These calculated values have been blurred a little, so none is exact

Task: estimate the approximate HSE06 result for the Sr_Hf-Ta_Hf pair in ferroelectric orthorhombic HfO2 (remark: Sr_Hf–Ta_Hf(-7) may not be converged; some electrons of Sr_Hf–Ta_Hf(-7) may be the host's own; some electrons of Ta_Hf(-5) may be the host's own; Ta_Hf(-5) may not be converged).
Answer: binding energy of the pair in charge state -7 -0.99 eV